Neural-network predictions for materials that may not exist (not first-principles results):

ML-r2SCAN meta-GGA gives Bi₂GaAs₄P₄ (Im3̄m) an absorption of a small sphere in water (400 to 700 nm) of 8.44 μm²/μm³.
ML-HSE06 + spin-orbit coupling gives an In₀.₅Al₀.₅As₀.₅P₀.₅/Al₀.₁₂₅In₀.₈₇₅P heterostructure, (001) orientation, at the in-plane lattice constant of In₀.₆₂₅Ga₀.₃₇₅As a predicted first layer's gap of 1.67 eV.
ML-r2SCAN meta-GGA gives CuNp₃Sr₁₀K₆O₂₃ (P4̄m2) a predicted band gap with spin-orbit coupling of 0.94 eV.
ML-r2SCAN meta-GGA gives Ti6Pd5Au (Cmmm) an interband ε2 (0.5 eV) of 59.